These calculated values have been blurred a little, so none is exact

c-BN, H in an interstitial position complexed with H in an interstitial position / approximate HSE / binding energy for (H_i–H_i) (q = 0) formed from H_i (q = 0) + H_i (q = 0) (positive if bound) 3.79 eV
monoclinic HfO2 [#14], Sr at the Hf position complexed with H in an interstitial position / approximate HSE (remark: the host may rearrange around Sr_Hf(0)) / binding energy for neutral defects (positive if bound) 4.37 eV
wurtzite GaN, As at the N position complexed with Zn at the Ga position / approximate HSE (remark: As_N–Zn_Ga(+3) can rearrange into a lower defect; As_N–Zn_Ga can rearrange into a lower defect) / binding energy for E_F at the VBM (positive if bound) 1.77 eV
2H-AlN, Ga at the Al position complexed with Ti at the Al position / approximate HSE / binding energy for (Ga_Al–Ti_Al) (q = -1) formed from Ga_Al (q = 0) + Ti_Al (q = -1) (positive if bound) -0.35 eV
alpha-quartz SiO2 [P3221], interstitial O next to interstitial O / approximate HSE / binding energy for (O_i–O_i) (q = -2) formed from O_i (q = -1) + O_i (q = -1) (positive if bound) 0.67 eV
HfZrO4 (hafnium zirconium oxide) [#7], Sc at the Hf position complexed with H in an interstitial position, compositionally ordered alloy / approximate HSE / binding energy for (Sc_Hf–H_i) (q = 0) formed from Sc_Hf (q = -1) + H_i (q = +1) (positive if bound) -0.17 eV
periclase (MgO), Li at the Mg position complexed with Li at the Mg position / approximate HSE / binding energy for (Li_Mg–Li_Mg) (q = -1) formed from Li_Mg (q = -1) + Li_Mg (q = 0) (positive if bound) 0.51 eV
monoclinic ZrO2 [P21/c], Cl on O's site next to Nb on Zr's site / approximate HSE / binding energy for (Cl_O–Nb_Zr) (q = +1) formed from Cl_O (q = +1) + Nb_Zr (q = 0) (positive if bound) -0.03 eV
4H-SiC [P63mc], Ge on Si's site next to S on C's site / approximate HSE / binding energy for E_F at the VBM (positive if bound) -0.1 eV
zinc-blende InP [#216], Mg at the In position complexed with Si at the In position / approximate HSE / binding energy for neutral defects (positive if bound) 1.63 eV
β-Si3N4 [P63/m], B on Si's site next to a vacancy of N / approximate HSE (remark: B_Si–v_N(-2) has rearranged away from the named sites) / binding energy for (B_Si–V_N) (q = -2) formed from B_Si (q = -1) + V_N (q = -1) (positive if bound) -0.39 eV
InGaZnO4 [P2/m], Al on Ga's site next to a vacancy of Ga, an ordered alloy / approximate HSE (remark: the host may rearrange around Al_Ga–v_Ga(0); Al_Ga–v_Ga can rearrange into a lower defect; the host may rearrange around v_Ga(0); v_Ga can rearrange into a lower defect) / binding energy for neutral defects (positive if bound) -0.04 eV
diamond cubic Si [#227], Sb at a substitutional site complexed with N in an interstitial position / approximate HSE / binding energy for (Sb_Si–N_i) (q = 0) formed from Sb_Si (q = +1) + N_i (q = -1) (positive if bound) 0.62 eV
zircon-type HfSiO4, Al at the Si position complexed with a Si antisite on the Hf site / approximate HSE (remark: Al_Si–Si_Hf(+1) can rearrange into a lower defect; Al_Si–Si_Hf can rearrange into a lower defect; the host may rearrange around Al_Si–Si_Hf(+1)) / binding energy for (Al_Si–Si_Hf) (q = +1) formed from Al_Si (q = 0) + Si_Hf (q = +1) (positive if bound) 0.64 eV
2H-MoS2, P at the S position complexed with P at the S position / approximate HSE (remark: P_S–P_S(0) has its parts in two layers) / binding energy for (P_S–P_S) (q = 0) formed from P_S (q = -1) + P_S (q = -1) + 2 h⁺ (positive if bound) 0.59 eV
zinc-blende GaAs, O at the As position complexed with Si at the Ga position / approximate HSE / binding energy for E_F at midgap (positive if bound) 0.46 eV
beta-Ga2O3 [C2/m], S on O's site next to a vacancy of Ga / approximate HSE (remark: S_O–v_Ga can rearrange into a lower defect; v_Ga can rearrange into a lower defect) / binding energy for (S_O–V_Ga) (q = -1) formed from S_O (q = 0) + V_Ga (q = -1) (positive if bound) 2.39 eV
alpha-Al2O3 [R-3c], C on O's site next to F on O's site / approximate HSE (remark: C_O–F_O(-1) has rearranged away from the named sites) / binding energy for (C_O–F_O) (q = -1) formed from C_O (q = -2) + F_O (q = +1) (positive if bound) 1.88 eV
bixbyite Y2O3, Al at the Y position complexed with the Y vacancy / approximate HSE (remark: the host may rearrange around Al_Y–v_Y(-1)) / binding energy for (Al_Y–V_Y) (q = -1) formed from Al_Y (q = 0) + V_Y (q = -1) (positive if bound) 1.43 eV
diamond-cubic Ge, Si at a substitutional site complexed with H in an interstitial position / approximate HSE / binding energy for neutral defects (positive if bound) 0.42 eV
C [Fd-3m], Ge on C's site next to interstitial H / approximate HSE (remark: Ge_C–H_i(0) is lower with its parts further apart) / binding energy for (Ge_C–H_i) (q = 0) formed from Ge_C (q = 0) + H_i (q = 0) (positive if bound) -0.92 eV
sinoite (Si2N2O), C at the N position complexed with a N antisite on the O site / approximate HSE / binding energy for neutral defects (positive if bound) 0.14 eV
B3 AlAs, Si at the Al position complexed with the Al vacancy / approximate HSE (remark: Si_Al–v_Al can rearrange into a lower defect; v_Al can rearrange into a lower defect) / binding energy for (Si_Al–V_Al) (q = +1) formed from Si_Al (q = +1) + V_Al (q = 0) (positive if bound) 0.46 eV